monoclinic Al2GeSe4 (110) (space group C2/m, #12), from the bulk band edges; ML-r2SCAN+rVV10; ionization potential (IP) 5.07 eV
rhombohedral Ca7Hf(BO3)6 (space group R-3, #148), substitutional Li on the Ca site; ML-r2SCAN with HSE06 band edges (remark: further charges may be stable); (0/-) acceptor level above the valence band 1.68 eV